{"formula": "CrCoAs", "sg": "No. 62", "case": "(001)-oriented surface", "xc": "ML-DFT (r2SCAN)", "work function [eV]": 4.21}
{"formula": "ZnGa15Bi8P8", "sg": "C2", "xc": "ML-r²SCAN+rVV10", "estimated band gap [eV]": 0.00}
{"formula": "amorphous Co54La18Mg17P11 oxide", "xc": "ML-r²SCAN+rVV10", "remark": "a learned potential made the glass", "Young's modulus [GPa]": 87}
{"formula": "La8PdNi2", "sg": "No. 12", "xc": "ML-DFT (r2SCAN)", "energy of formation [eV per atom]": -0.23}
{"formula": "La2HPO2", "sg": "No. 44", "xc": "ML-DFT (r2SCAN)", "electronic permittivity": 6.44}
{"formula": "Cu2AuBe2", "sg": "No. 139", "xc": "ML-DFT (r2SCAN)", "plasma frequency [eV]": 7.96}
{"formula": "Y in Cu at 400 K", "xc": "ML-DFT (r2SCAN)", "free energy of segregation to grain boundaries [eV]": -1.47}
{"formula": "CuAu (101)/OsB2 (110) (ruthenium diboride type)", "xc": "ML-r²SCAN+rVV10", "remark": "this method failed a lab check", "work of separation [J/m²]": 2.87}